These calculated values have been blurred a little, so none is exact

At the approximate HSE06 level, the first-neighbour pair formed by Sr occupying one Hf site and one Y atom in place of a host Zr atom in HfZrO4 (Pc) (an ordered alloy) shows a charge transition level (-1/-3) below the conduction band minimum of 4.34 eV. At the approximate HSE06 level, interstitial nitrogen in 4H-SiC (remark: N_i can rearrange into a lower defect) shows a transition level below conduction band (+1/0) of 2.65 eV. According to approximate HSE06, a F_i interstitial beside S on the O site in monoclinic HfO2 (remark: S_O–F_i(+5) can rearrange into a lower defect; the host may rearrange around S_O–F_i(+5); S_O–F_i(+5) may not be converged; S_O–F_i(+3) can rearrange into a lower defect; S_O–F_i can rearrange into a lower defect; the host may rearrange around S_O–F_i(+3)) has a ε(+5/+3) measured down from the conduction band edge of 4.21 eV. At the approximate HSE06 level, the first-neighbour pair formed by substitutional Si on the Al site and N on the O sublattice in α-Al2O3 shows a +2/+1 transition level relative to the CBM (downward) of 7.52 eV. According to approximate HSE06, a single Ge atom replacing Ga and the H_i defect on neighbouring sites in β-Ga2O3 (C2/m) has a depth of the +2/0 level below the CBM of 0.52 eV. At the approximate HSE06 level, Hf on the Si site paired with a missing O atom in α-quartz SiO2 (P3221) (remark: at or just beyond a band edge in HSE06) shows a transition level below conduction band (-1/-2) of -0.16 eV.